BaCuScTe2Se (Cmcm), Mg_Sc
functional: ML-r2SCAN+rVV10 with HSE06 band edges
remark: further charges may be stable
(-1/0) acceptor level above the valence band: 0.00 eV

Na3PO4·3H2O (R3), for T = 300 K
functional: ML-r2SCAN meta-GGA
isotopically pure κph: 1.54 W m⁻¹ K⁻¹

(11-2)-oriented Cu2CrO5 surface (C2/m)
functional: ML-r2SCAN meta-GGA
surface formation energy: 0.39 J m-2

NbAgAu2 (P4/nmm)
functional: ML-DFT (PBEsol)
electrical resistivity at 300 K: 11.9 uOhm cm

P-3m1 Ba5Nb4O15(0001) on C2/m NbTe2(20-1), fit 2
functional: ML-r2SCAN+rVV10
remark: this method failed a lab check
work of separation: 0.34 J m-2

RuP4 (P-1), N_P, under the most favorable growth conditions for the defect
functional: ML-r2SCAN with HSE06 band edges
remark: further charges may be stable
ΔHf (EF = E_VBM + Eg/2): 1.84 eV

BeO(10-10)/ZnWO4(110) junction, fit 2
functional: ML-r2SCAN+rVV10
remark: this method failed a lab check
work of separation: 0.94 J m-2

junction between Zn0.1875Mg0.8125S0.0625Se0.9375 and AlAs on In0.5625Ga0.4375As(001)
functional: ML-HSE06+SOC
remark: this method failed a lab check
hole barrier from Zn0.1875Mg0.8125S0.0625Se0.9375 into AlAs: -1.38 eV

a-Al32.9Hf6.7O55.6N4.8
functional: ML-r2SCAN meta-GGA
remark: a learned potential made the glass
total dielectric constant (electronic + ionic): 10.6

a-Ti0.9Hf0.1O2/1L-WSe2 insulator-semiconductor interface
functional: ML-r2SCAN with hybrid band edges
remark: a learned potential made the glass; this method failed a lab check
conduction band offset (CBO, Ti0.9Hf0.1O2 minus WSe2): -0.29 eV

Cu5Si4Pt2Au (P-6m2)
functional: ML-r2SCAN meta-GGA
plasma frequency: 5.09 eV

CuSi2P3 (Cc), Ni_Cu
functional: ML-r2SCAN with HSE06 band edges
remark: further charges may be stable
(0/+1) donor level above the valence band: 0.39 eV

1L-BiOCl in contact with TaC(100)
functional: ML-r2SCAN+rVV10 with HSE06 band edges
remark: this method failed a lab check
electron injection barrier: -0.49 eV

amorphous Na-doped Al2O3 (15 cation % Na)
functional: ML-r2SCAN+rVV10
remark: a learned potential made the glass
ρ: 2.94 g/cm3

amorphous Mg48In27Si25 oxide
functional: ML-r2SCAN+rVV10
remark: a learned potential made the glass
energy of formation ΔEf: -2.62 eV atom⁻¹

2L-MnTe2
functional: ML-r2SCAN+rVV10
remark: this method failed a lab check
work of separation: 0.384 J m-2